Formula & Symmetry & System & Functional & Remark & Result \\
\hline
La2Sn5 in contact with diamond(001) & - & - & ML-DFT-r2SCAN & - & interfacial energy per unit area (γ_int) 4.10 J m-2 \\
ZnPtI6 & P-31m, No. 162 & - & ML-DFT-HSE06 & - & estimated band gap 1.51 eV \\
Ho5Al3C & P63/mcm & (0001) surface & ML-DFT-r2SCAN & - & work function 2.88 eV \\
K2CdGeTe4 & I-42m, No. 121 & P-for-K substitution & ML-DFT-HSE06 & further charges may be stable & donor level (1+/0) above Ev 0.52 eV \\
CaHf(SO4)3 & R3c, No. 161 & - & ML-DFT-r2SCAN & without LO-TO splitting & highest optical phonon frequency at Γ 1344 cm⁻¹ \\
Ga3Ag3AsSe2O6 & P-1 & temperature: 300 & ML-r²SCAN+rVV10 & - & Tr(κL)/3 of the isotopically pure material at 300 K (BTE, r2SCAN functional) 1.72 W/m-K \\
Sc3OS & Cmcm, No. 63 & - & ML-DFT-r2SCAN & - & ΔEf -2.09 eV/atom \\
Ba2Ni(PO4)2 & P21/c & (100) surface & ML-DFT-r2SCAN & - & ionisation energy 5.01 eV \\
Pb3Ti2O7 & I4/mmm & O migration by the vacancy mechanism, charge: -2, path: the easiest & ML-HSE06 on a learned potential's paths & - & diffusion energy barrier 0.56 eV \\
TiSe2/BiOI monolayer contact & - & - & ML-r²SCAN+rVV10 with HSE06 band edges & this method failed a lab check & n-SBH 0.63 eV \\
Ca2Hf2BeNb2N8 & C2/m, No. 12 & - & ML-DFT-r2SCAN & - & effective mass of holes 0.74 m_0 \\
SrPa2S6 & I4/mmm, No. 139 & - & ML-r²SCAN+rVV10 & - & shear modulus 41.3 GPa \\